Neural-network predictions (not calculations).

| compound | theory | electron barrier [eV] |
|---|---|---|
| Rh(111) coating on LaScO3(001) | ML-r²SCAN+rVV10 with HSE06 band edges | 2.8 |
| Ru(0001) on PbF2(111) (fluorite structure) | ML-r²SCAN+rVV10 with HSE06 band edges | 2.4 |